Estimated by a model fitted to DFT

surrogate HSE06 gives Ti on Si's site next to Zr on Si's site in β-Si3N4 in P63/m (remark: shallow levels aren't counted) a -2/-3 level relative to the VBM of 5.52 eV.

surrogate HSE06 predicts that tungsten in place of one hafnium atom beside a Nb_Hf substitution in monoclinic HfO2 (remark: shallow levels aren't counted) has a ε(0/-1) − E_V of 4.49 eV.

ML-estimated HSE06 gives a nearest-neighbor pair of tellurium at an oxygen site and silver in place of one gallium atom in monoclinic Ga2O3 a binding energy (positive if they attract) (Ag_Ga(+1) + Te_O(+4) → Ag_Ga–Te_O(+5)) of 3.38 eV.

surrogate HSE06 gives S on O's site next to interstitial Cu in bixbyite In2O3 in Ia-3 (remark: shallow levels aren't counted) a thermodynamic charge transition level (+6/+4) from the valence band of 0.19 eV.

ML-estimated r2SCAN gives diffusing Hf interstitials carrying total charge +4 in ZrO2 (tetragonal) a hopping barrier for long-range diffusion of 2.72 eV.

ML-estimated HSE06 gives a nearest-neighbor pair of an In atom occupying a Si site and Ge in place of one Zr atom in zircon, ZrSiO4 a pair binding energy for a Fermi level at mid-gap of 0.47 eV.

surrogate HSE06 predicts that an extra, interstitial nitrogen atom beside strontium in place of one silicon atom in silicon has a complex binding energy with E_F at the valence band's top of 1.12 eV.

ML-HSE06 predicts that the Al_C-In_Si pair in 4H-SiC has a fixed-charge binding energy (q = +1) of 1.61 eV.

surrogate r2SCAN gives mobile interstitial Cr in charge state +3 in Hf0.5Zr0.5O2 in hafnia's polar orthorhombic form, with Hf and Zr in alternate (001) planes an activation energy for migration of 2.6 eV.

surrogate HSE06 predicts that the nearest-neighbour configuration of Ag substituting for Ge and Li occupying one Ge site in quartz-type GeO2 has an energy lowering upon pairing, Ag_Ge(-2) + Li_Ge(-1) → Ag_Ge–Li_Ge(-3) of 0.33 eV.

ML-estimated HSE06 gives the 1NN complex of the W-on-Mo substitution with Al on the Mo sublattice in bulk 2H-MoS2 an energy lowering upon pairing, Al_Mo(-3) + W_Mo(0) → Al_Mo–W_Mo(-3) of -0.17 eV.

ML-predicted HSE06 gives the C_N-Mo_Ga pair in wurtzite GaN a pair binding energy at total charge +1 of 1.67 eV.

surrogate hybrid DFT (HSE06) gives a Be interstitial neighboring a vanadium interstitial in zincblende aluminum arsenide (remark: shallow levels aren't counted) a (3+/+) charge transition level above the VBM of 0.53 eV.

ML-estimated HSE06 gives Mg on the Al site next to a Fe atom at an interstitial site in wurtzite AlN in P63mc a fixed-charge binding energy (q = +1) of 1.54 eV.

estimated HSE06 gives substitutional beryllium on the silicon sublattice next to indium replacing a hafnium atom in hafnon, HfSiO4 a binding energy (positive if they attract) (Be_Si(-1) + In_Hf(-1) → Be_Si–In_Hf(-2)) of -0.14 eV.

ML-r2SCAN gives the interstitial F atom in TiC in Fm-3m (rock-salt) an activation energy for migration of 2.93 eV.

estimated HSE06 predicts that Nb on the Ti sublattice as a nearest neighbour of S occupying one O site in tetragonal SrTiO3 (remark: shallow levels aren't counted) has a thermodynamic charge transition level (+5/+3) from the valence band of 1.23 eV.

surrogate HSE06 gives O in interstitial configuration in charge state 0 in GaAs (zinc-blende) a migration barrier of 2.06 eV.

ML-predicted HSE06 gives the Re_Ga-O_i complex in zinc-blende GaSb in F-43m a binding energy of the pair in charge state +1 of 0.21 eV.

ML-estimated HSE06 gives Si on the Al sublattice and interstitial K on neighbouring sites in θ-Al2O3 (remark: shallow levels aren't counted) a ε(+2/0) referenced to the valence band edge of 5.28 eV.

surrogate HSE06 gives a complex of an Al atom occupying a Sn site and P replacing a Sn atom in cassiterite (SnO2) a binding energy when E_F lies at the conduction band's bottom of 0.55 eV.

surrogate HSE06 gives a V_Zn vacancy beside Be in place of one Ga atom in InGaZnO4 in P2/m (an ordered alloy) (remark: shallow levels aren't counted) a thermodynamic charge transition level (-2/-3) from the valence band of 1.81 eV.

estimated HSE06 gives interstitial vanadium diffusion in α-quartz SiO2 (charge state +3) a migration barrier of 0.63 eV.

ML-HSE06 gives a Mo_Zn substitution beside a germanium atom occupying a zinc site in B4 ZnO a binding energy (attraction positive) for Ge_Zn(0) + Mo_Zn(+1) + e⁻ → Ge_Zn–Mo_Zn(0) of 0.22 eV.

ML-estimated HSE06 gives a complex of a Cl_Te substitution and Ga on the Zn site in zinc-blende ZnTe (remark: shallow levels aren't counted) a transition level for +2/0 relative to the VBM of 1.27 eV.

ML-predicted HSE06 gives a complex of the Mn_i defect and Cl at a site normally held by C at nearest-neighbour separation in C in Fd-3m (remark: shallow levels aren't counted) a (+3/+2) level measured from the valence band maximum of 0.51 eV.

estimated HSE06 predicts that a Cl atom at an interstitial site paired with an extra, interstitial K atom in rock-salt MgO has a binding energy (positive if they attract) (Fermi level at the valence band's top) of -0.13 eV.

estimated HSE06 gives Mg replacing an In atom next to Ti replacing an In atom in zinc-blende InP in F-43m (remark: shallow levels aren't counted) a 0/-1 level, VBM-referenced of 1.31 eV.

ML-predicted HSE06 gives a complex of Mg in place of one Si atom and a Mn_i interstitial in orthorhombic Si2N2O a neutral binding energy of 5.85 eV.

ML-estimated HSE06 gives a K atom at an interstitial site beside P substituting for N in cubic BN a binding energy with the Fermi level at mid-gap of 0.03 eV.

ML-HSE06 predicts that a nearest-neighbor pair of a missing Se atom and substitutional Ti on the W sublattice in 2H-WSe2 (remark: shallow levels aren't counted) has a ε(0/-1) above the valence band maximum of 0.21 eV.

ML-HSE06 predicts that substitutional silicon on the oxygen sublattice beside lanthanum replacing a titanium atom in rutile TiO2 (remark: shallow levels aren't counted) has a (+3/+1) level measured from the valence band maximum of 2.58 eV.